A fitted model's guesses for known or invented materials (not first-principles results).

Mg$_3$VTe$_6$Se$_2$ [P312] / ML-r2SCAN+rVV10 / formation energy -0.69 eV/atom
MgZn2Te3 [Imm2], (010) surface / ML-r2SCAN+rVV10 / ionization energy 5.70 eV
amorphous Si44Y31Sr18Ti7 oxide / ML-DFT (r2SCAN) (remark: a learned potential made the glass) / estimated gap with tail states 3.61 eV
Ca$_3$Si$_8$P$_{14}$ [P2$_1$/c], carbon incorporated on the phosphorus sublattice ($\mathrm{C_{P}}$) / ML-r2SCAN with HSE06 band edges (remark: further charges may be stable) / transition level above valence band (0/-1) 0.07 eV